Approximate values from a learned model for materials that may not exist (not calculations).

[ML-DFT-HSE06] CuCsS3O10 [P21/m]: enthalpy of formation = -1.33 eV/atom
[ML-r²SCAN+rVV10] C11H12O5N2 [P1]: enthalpy of formation = -0.35 eV/atom
[ML-r²SCAN+U] AlMg2O9P2 [Pnma]: enthalpy of formation = -2.80 eV/atom
[ML-DFT-r2SCAN] Co2Y5Si [I4/mcm]: enthalpy of formation = -0.25 eV/atom